We used a machine-learned model to estimate what the named method would give for every value below; these are not calculations or measurements. Some random noise has been added.

Question: For the palladium–tantalum complex (Pd(Si)–Ta(Si)) in diamond cubic silicon, what is the binding energy (positive if they attract) (between neutral defects) in ML-estimated HSE06 hybrid DFT? Answer: 2.5 eV.
The predicted dopant segregation energy (best interface site relative to the semiconductor interior, negative if the interface is preferred) for interstitial Cu at the Si(100) face beneath a layer of Hf (remark: an idealized interface), using ML-estimated r2SCAN meta-GGA, is -1.65 eV.
System: the C2V cluster in Ge (remark: all defects neutral); functional: ML-estimated HSE06 hybrid DFT; total vacancy-dopant binding energy: 0.5 eV.
Within the ML-estimated HSE06 hybrid DFT approximation, the binding energy (positive if they attract) (between neutral defects) for a pair made of a substitutional hafnium dopant and a carbon interstitial defect in Ge (germanium) takes the value about 2.0 eV.
In this work, the complex binding energy for neutral defects (positive = bound) for the Au–Pt complex (Au_i–Pt_Zn) in zinc telluride at the ML-estimated HSE06 hybrid DFT level is about 2.00 eV.
ML-estimated HSE06 hybrid DFT puts the pair binding energy (isolated defects minus complex) for neutral pair from neutral constituents for the $\mathrm{Zn_{Si}}$–$\mathrm{O_{Si}}$ pair in elemental silicon at 2.0 eV.
Result for Cl on Se's site next to La on W's site in 2H-WSe2 (P63/mmc), ML-estimated HSE06 hybrid DFT level, E_bind (isolated defects minus complex) for neutral defects: 2.06 eV.
Going by ML-estimated r2SCAN meta-GGA, the bulk-to-interface transfer energy (dopant energy at the best interface site minus that in the semiconductor) for one Zr atom in an interstitial position at the boundary between Ge(100) and a film of Ga (α-gallium) (remark: an idealized interface) should be -2.94 eV.
Our ML-estimated HSE06 hybrid DFT estimate of the pairwise binding energy for a single Y atom replacing Mo and Si on the Mo sublattice on neighbouring sites in single-layer MoSe₂ (remark: all defects neutral) is 0.9 eV.
The segregation energy (energy change on moving the dopant from inside the semiconductor to its most stable interface site) that ML-estimated r2SCAN meta-GGA assigns to an interface between Mo (bcc) and SiGe(100) containing N occupying one Si site (remark: an idealized interface) is about -2.9 eV.
For the gold–strontium complex (Au_{In}–Sr_{In}) in InP, the association energy (energy cost of separating the pair) for neutral pair from neutral constituents at the ML-estimated HSE06 hybrid DFT level of theory is 0.57 eV.
